Neural-network predictions for known or invented materials.

With ML-r2SCAN meta-GGA, we obtain for YFeNiGe2 (I-4m2) a ρ_0λ along the best axis of 18.8 ×10⁻¹⁶ Ω m².

With ML-r2SCAN meta-GGA, we obtain for Li2ZnSi (P63/mmc) a ρ_0λ along the best axis of 31.1 ×10⁻¹⁶ Ω m².

With ML-r²SCAN+rVV10, we obtain for Y8As3OSe4 (R-3m) a ρ_0λ along the best axis of 22.4 ×10⁻¹⁶ Ω m².

Calculations on Ti2FePtCu2Al2 (P-4m2) with ML-r2SCAN meta-GGA yield a ρ_0λ along the best axis of 15.5 ×10⁻¹⁶ Ω m².

With ML-r2SCAN meta-GGA, we obtain for Fe4 Mn1 Pt1 (P2/c, no. 13) a ρ_0λ along the best axis of 11.1 ×10⁻¹⁶ Ω m².

Calculations on C3 In3 Ti4 Y2 (C2/c, no. 15) with ML-r2SCAN meta-GGA yield a ρ_0λ along the best axis of 19.6 ×10⁻¹⁶ Ω m².

Calculations on W3V2Cu3 (Immm) with ML-r2SCAN meta-GGA yield a ρ_0λ along the best axis of 9.3 ×10⁻¹⁶ Ω m².

Calculations on Zr4AlGe2Se (P-6m2) with ML-r2SCAN meta-GGA yield a ρ_0λ along the best axis of 19.2 ×10⁻¹⁶ Ω m².

Calculations on Ag3 O8 Y2 (P6122, no. 178) with ML-r2SCAN meta-GGA yield a ρ_0λ along the best axis of 36.0 ×10⁻¹⁶ Ω m².

Calculations on Ga12 P4 Si8 Y9 (P4mm, no. 99) with ML-r2SCAN meta-GGA yield a ρ_0λ along the best axis of 18.3 ×10⁻¹⁶ Ω m².

Calculations on NbCr2Co3Cu3B6 (P63/mmc) with ML-r2SCAN meta-GGA yield a ρ_0λ along the best axis of 18.1 ×10⁻¹⁶ Ω m².

Calculations on In1 La6 Zn1 (P4/mmm, no. 123) with ML-r2SCAN meta-GGA yield a ρ_0λ along the best axis of 15.4 ×10⁻¹⁶ Ω m².